Q: What does ML-DFT (r2SCAN) give for Ba2Ca14CdHg7P16 in P4212?
A: The high-frequency dielectric constant ε<sub>∞</sub> (r2SCAN) is 10.

Task: estimate the ML-DFT (r2SCAN) result for AuRh<sub>2</sub>Y<sub>3</sub>(2 1 0) surface in P4/mmm.
Answer: surface energy per unit area 1.3 J m⁻²

Task: estimate the ML-r²SCAN+rVV10 result for fcc Al(100) covered by tetragonal Mo<sub>3</sub>B<sub>2</sub>(201) (remark: this method failed a lab check).
Answer: W<sub>sep</sub> 3.5 J m⁻²

Task: estimate the ML-r²SCAN+rVV10 result for amorphous Hf51Al29Ti20 oxide (remark: a learned potential made the glass).
Answer: density (d) 6.9 g cm⁻³

Task: estimate the ML-DFT (r2SCAN) result for a neutral vacancy on the W sublattice in WSrS<sub>3</sub>F<sub>2</sub> in P2<sub>1</sub>/m (in the tungsten-rich limit).
Answer: energy of formation 5.4 eV

Task: estimate the ML-DFT (r2SCAN) result for Tl2BiInO4 in C2/m (remark: without LO-TO splitting).
Answer: ω<sub>max</sub>(Γ) 503 cm-1

Q: What does ML-HSE06 with spin–orbit coupling give for GaN/MgZnO (37.5% Mg), pseudomorphic on Al<sub>0.0625</sub>Ga<sub>0.9375</sub>N(0001) (remark: this method failed a lab check)?
A: The valence band offset (GaN relative to Mg<sub>0.375</sub>Zn<sub>0.625</sub>O) is 0.3 eV.

Task: estimate the ML-r²SCAN+U result for MnFeGeO4 in Pnma.
Answer: estimated energy gap 1.6 eV

Task: estimate the ML-DFT (r2SCAN) result for PdTe on ZnO(10-10).
Answer: interfacial energy γ 1.1 J m⁻²

Q: What does ML-DFT (r2SCAN) give for a neutral vacancy on the Mg sublattice in Mg<sub>4</sub>P<sub>6</sub>N<sub>12</sub>O in I-43m (in the magnesium-rich limit)?
A: The energy of formation is 8.0 eV.

Q: What does ML-DFT (r2SCAN) give for melt-quenched amorphous Sc<sub>25.1</sub>Sr<sub>10.7</sub>Si<sub>5.3</sub>O<sub>58.9</sub> (remark: a learned potential made the glass)?
A: The estimated E<sub>gap</sub> (incl. tail states) is 4.1 eV.

Task: estimate the ML-r²SCAN+rVV10 with HSE06 band edges result for a Cl atom occupying an O lattice site in C<sub>2</sub>H<sub>5</sub>NaO<sub>6</sub>P<sub>2</sub>Zn in P2<sub>1</sub>/c (remark: further charges may be stable).
Answer: charge-state transition level (0/-1) referenced to the VBM 4.3 eV

Task: estimate the ML-DFT (r2SCAN) result for Ca(NH3)(BH4)2 in Pnma.
Answer: average electron effective mass 1.1 m_0

Task: estimate the ML-DFT (r2SCAN) result for ScLi<sub>2</sub>AsSe<sub>4</sub> in P2/m.
Answer: effective hole mass 0.5 m_0

Q: What does ML-DFT (r2SCAN) give for an isolated La solute atom in cobalt in Fm-3m?
A: The E<sub>sol</sub> relative to the pure solute element is 3.5 eV.

Q: What does ML-DFT (r2SCAN) give for zinc arsenide in I4<sub>1</sub>/acd (temperature: 300)?
A: The average LTC at 300 K excluding isotope scattering, from r2SCAN Boltzmann transport calculations is 1.1 W/mK.

Task: estimate the ML-r²SCAN with HSE06's shift result for melt-quenched amorphous Si<sub>18.9</sub>Al<sub>7.5</sub>B<sub>6.4</sub>Ti<sub>2.9</sub>O<sub>64.3</sub> (remark: a learned potential made the glass; this method failed a lab check).
Answer: estimated Tauc optical gap 4.7 eV

Task: estimate the ML-r²SCAN+rVV10 result for amorphous Nb63Te22Si15 (remark: a learned potential made the glass).
Answer: ΔE<sub>f</sub> -0.3 eV/atom

Task: estimate the ML-DFT (r2SCAN) result for V<sub>3</sub>As<sub>4</sub>PO<sub>20</sub> in Pna2<sub>1</sub>.
Answer: effective hole mass 16 m_0

Task: estimate the ML-DFT (r2SCAN) result for Ga<sub>2</sub>W<sub>3</sub>(2 0 1) surface in P4/mbm.
Answer: work function 4.7 eV

Q: What does ML-r²SCAN+U give for Cr<sub>7</sub>Au<sub>3</sub>O<sub>12</sub> in P6<sub>3</sub>/mcm?
A: The estimated energy gap is 1.7 eV.

Q: What does ML-DFT (r2SCAN) give for NiLaGe<sub>3</sub> in Cmmm?
A: The estimated energy gap is 0.0 eV.

Q: What does ML-hybrid DFT (HSE06) give for Mg3GeSbN5 in P21?
A: The estimated energy gap is 3.1 eV.

Task: estimate the ML-DFT (r2SCAN) result for a NiSb/c-BN(110) stack.
Answer: interfacial energy γ 3.7 J m⁻²

Q: What does ML-r²SCAN+rVV10 give for a CuZn(110)/GeO<sub>2</sub>(0001) (quartz type) stack (remark: this method failed a lab check)?
A: The W<sub>sep</sub> is 0.3 J m⁻².

Q: What does ML-DFT (r2SCAN) give for SiO<sub>2</sub>/HfO<sub>2</sub> (amorphous, oxide dipole layer with Tb/P = 75/25) (remark: a learned potential made the glass; this method failed a lab check; the HfO2 is largely crystalline)?
A: The ΔV<sub>T</sub> is -0.36 V.

Task: estimate the ML-r²SCAN with HSE06 band edges result for a vacancy on the Sn sublattice in tin sesquisulfide in Pnma (in the growth regime where the defect forms most readily) (remark: further charges may be stable).
Answer: formation energy with the Fermi level at midgap 1.1 eV

Task: estimate the ML-hybrid DFT (HSE06) result for the (11-1) surface of Ra3Al2S6 in C2/c (from the bulk band edges).
Answer: VBM depth below vacuum 5.4 eV

Task: estimate the ML-r²SCAN+rVV10 result for Tl2CdIBrCl2 in I4mm.
Answer: average electron effective mass 0.5 m_0

Task: estimate the ML-DFT (r2SCAN) result for Ga<sub>3</sub>RhYGe(1 1 6) surface in I4mm.
Answer: surface energy per unit area 1.1 J m⁻²

Q: What does ML-DD-RSH-CAM give for a Cl atom occupying an O lattice site in Au<sub>2</sub>MgO<sub>4</sub> in I4<sub>1</sub>/a (remark: further charges may be stable)?
A: The charge-state transition level (+1/0) referenced to the VBM is 2.9 eV.

Task: estimate the ML-DFT (r2SCAN) result for melt-quenched amorphous Si<sub>30.8</sub>La<sub>6.3</sub>O<sub>46.5</sub>N<sub>16.4</sub> (remark: a learned potential made the glass).
Answer: estimated E<sub>gap</sub> (incl. tail states) 3.4 eV